# Values estimated by a neural network for known or invented materials (not simulated directly)

Formula	Symmetry	Case	Method	Remark	Result
β-Al1.5Ga0.5O3/β-Ga2O3 on β-Al0.5Ga1.5O3(001)	-	-	an ML model of a dielectric-dependent hybrid + SOC	this method failed a lab check	valence band offset (β-Al$_{1.5}$Ga$_{0.5}$O$_3$ relative to β-Ga$_2$O$_3$) -0.27 eV
NaLi$_2$AlH$_6$	R3, #146	-	ML-r2SCAN	-	effective mass of holes 1.53 m_0
Te$_2$H$_3$K$_2$O$_5$As	P2$_1$/c, #14	-	ML-r²SCAN+rVV10	without LO-TO splitting	highest-frequency Γ mode without LO–TO splitting 3491 cm-1
K$_7$Tl$_2$Pb$_2$F$_{13}$	P$\bar{1}$, #2	-	ML-r2SCAN	-	effective mass of holes 2.70 m_0
TlLaTeS	R-3m	-	ML-r²SCAN+rVV10	-	effective mass of electrons 1.33 m_0
Ti$_3$VCo$_{13}$Ge$_3$N$_4$	C2, #5	-	ML-r2SCAN	-	shear modulus G 111 GPa
largely disordered HfPb on amorphous ZrO2	-	-	ML-r2SCAN	a learned potential made the glass; this method failed a lab check	effective metal work function 3.59 eV
a-SiO$_2$/(Cs,V)O$_x$/a-HfO$_2$ (Cs:V = 50:50 in the interlayer)	-	-	ML-r2SCAN	a learned potential made the glass; this method failed a lab check; the HfO2 is largely crystalline	change in threshold voltage -1.273 V
ScGa$_2$/BAs(001) interface	-	-	ML-r²SCAN with HSE06 band edges	this method failed a lab check	electron barrier height 1.01 eV
crystalline Mo3WN4 on amorphous HfO2 with 7 O/nm² between them	-	-	ML-r2SCAN	a learned potential made the glass; this method failed a lab check	effective metal work function 5.35 eV
LiV$_{15}$CoO$_{38}$	Pa$\bar{3}$, #205	-	ML-r²SCAN+U	without LO-TO splitting	highest-frequency Γ mode without LO–TO splitting 1062 cm-1
Na$_4$Ca$_3$Si$_2$N$_6$	C2/m, #12	(20$\bar{1}$) face	ML-r²SCAN+rVV10	-	surface energy 0.86 J m-2
tetragonal V$_3$B$_2$(100) covered by bct In(101)	-	-	ML-r²SCAN+rVV10	this method failed a lab check	work of separation 3.09 J m-2
Y$_2$Al$_2$Ga$_{15}$	R$\bar{3}$m, #166	-	ML-r2SCAN	-	estimated band gap 0.00 eV
junction between GaSb and In$_{0.9375}$Ga$_{0.0625}$As$_{0.8125}$P$_{0.1875}$ (substrate: GaSb(001))	-	-	ML-HSE06 + SOC	this method failed a lab check	conduction band offset (In$_{0.9375}$Ga$_{0.0625}$As$_{0.8125}$P$_{0.1875}$ relative to GaSb) -0.81 eV
bismuth	R$\bar{3}$m, #166	single barium impurity atom	ML-r²SCAN+rVV10	-	solution energy relative to the elemental solute -1.31 eV
monoclinic bismuth titanate	-	substitutional manganese on the titanium site	ML-HSE06	further charges may be stable	trap level E$_t$ − E$_v$ (0/1-) 1.73 eV
Cs$_2$Ga$_2$Te$_5$	C2/c, #15	(010) face	ML-r²SCAN+rVV10	-	ionisation energy 4.29 eV
junction between AlAs$_{1-x}$Sb$_x$ (x = 0.4375) and In$_{0.3125}$Ga$_{0.6875}$As$_{0.6875}$Sb$_{0.3125}$ (substrate: Si$_{0.25}$Ge$_{0.75}$(110))	-	-	ML-HSE06 + SOC	this method failed a lab check	valence band offset (AlAs$_{0.5625}$Sb$_{0.4375}$ relative to In$_{0.3125}$Ga$_{0.6875}$As$_{0.6875}$Sb$_{0.3125}$) -0.49 eV
Cs$_3$Ba$_2$H$_7$	I4/mmm, #139	-	ML-r2SCAN	-	static dielectric constant κ 11.0
MnRuIr2	P4/mmm	-	ML-r2SCAN	-	ω$_p$ 5.74 eV
B6Sb	R-3m	Sb vacancy	ML-DD-RSH-CAM	further charges may be stable	trap level E$_t$ − E$_v$ (1+/0) 1.44 eV
ordered In$_{0.2}$Ga$_{0.8}$S	R3m, #160	(10$\bar{1}$7) face	ML-r²SCAN+rVV10	-	surface energy 0.62 J m-2
tetragonal Y$_2$BiO$_2$(001) covered by B1 KF(100)	-	-	ML-r²SCAN+rVV10	this method failed a lab check	work of separation 0.78 J m-2